Estimates, from a fitted model

ML-estimated melting temperature [kelvin]:
K3PrF6, 1280
LaBrS, 1506
P-1 Ca3Mg8, 928
Tl3PS3, 641
MgSn3, 649
DyTi6Sn6, 1744
germanium dichloride (GeCl2), 415
Cs1.6Rb0.4, 314
TlSeBr, 600
TiHg2, 1116
CsCCl4, 445
Lu2CBr2, 1549
LiNi12, 1572
Cr2PtO4, 2018
NaZr2Nb, 1330
Rb2MnO2, 1126